Machine-learning estimates, not calculations

Q: What does ML-predicted r²SCAN+rVV10 give for an Ac(100) [Fm-3m]/CdS(110) [F-43m] stack (remark: this method failed a lab check: work of separation)?
A: The interfacial work of separation is 1.79 J/m^2.

Q: What does ML-predicted r²SCAN+rVV10 give for a Sc5Ge3(10-10) [P63/mcm]/AgBr(110) [Fm-3m] stack (remark: this method failed a lab check: work of separation)?
A: The interfacial work of separation is 2.17 J/m^2.

Q: What does ML-predicted r²SCAN+rVV10 give for a CoPt(101) [P4/mmm]/CaTi2O4(010) [Cmcm] stack?
A: The interfacial work of separation is 2.3 J/m^2.

Task: estimate the ML-predicted r²SCAN+rVV10 result for a BaO(100) [Fm-3m]/AlInN2(010) [Pmc21] [wurtzite (10-10)] stack.
Answer: interfacial work of separation 1.07 J/m^2

Task: estimate the ML-predicted r²SCAN+rVV10 result for a SrUO4(01-12) [R-3m]/NaYS2(0001) [R-3m] stack.
Answer: interfacial work of separation 0.71 J/m^2

Q: What does ML-predicted r²SCAN+rVV10 give for P21/c As2Se3(010) on R-3m RbLuS2(10-14)?
A: The interfacial work of separation is 0.36 J/m^2.

Task: estimate the ML-predicted r²SCAN+rVV10 result for an YPt2(100) [Fd-3m]/Rh2P(100) [Fm-3m] stack.
Answer: interfacial work of separation 3.73 J/m^2

Q: What does ML-predicted r²SCAN+rVV10 give for a Pd4S(100) [P-421c]/MoC(11-20) [P-6m2] stack?
A: The interfacial work of separation is 4.4 J/m^2.

Q: What does ML-predicted r²SCAN+rVV10 give for a NiSb(10-10) [P63/mmc]/Lu2WO6(001) [P2/c] stack (remark: this method failed a lab check: work of separation)?
A: The interfacial work of separation is 0.94 J/m^2.

Task: estimate the ML-predicted r²SCAN+rVV10 result for a NbAs(001) [I41md]/Sn(110) [I41/amd] stack.
Answer: interfacial work of separation 2.92 J/m^2

Task: estimate the ML-predicted r²SCAN+rVV10 result for a LaRh2(110) [Fd-3m]/LaCu2(10-11) [P6/mmm] stack.
Answer: interfacial work of separation 2.8 J/m^2

Q: What does ML-predicted r²SCAN+rVV10 give for Cmcm ScGe(111) on P-6m2 GaSe(0001) (remark: this method failed a lab check: work of separation)?
A: The interfacial work of separation is 0.4 J/m^2.

Task: estimate the ML-predicted r²SCAN+rVV10 result for a ZrS(001) [P4/nmm]/LaRh2(100) [Fd-3m] stack.
Answer: interfacial work of separation 1.83 J/m^2

Q: What does ML-predicted r²SCAN+rVV10 give for P63/mmc Mo2GaC(0001) on P21 Te2O5(100) (remark: this method failed a lab check: work of separation)?
A: The interfacial work of separation is 3.68 J/m^2.

Q: What does ML-predicted r²SCAN+rVV10 give for R-3m AgScO2(01-12) on Pnma BiF3(010)?
A: The interfacial work of separation is 0.96 J/m^2.

Task: estimate the ML-predicted r²SCAN+rVV10 result for R-3m Y2C(10-14) on Cmcm ZrSi2(010).
Answer: interfacial work of separation 3.34 J/m^2